Within ML-DFT (r2SCAN), a dilute Ru solute in Sc (P6/mmm) is found to have a heat of solution ΔH<sub>sol</sub> from the pure element of -0.56 eV.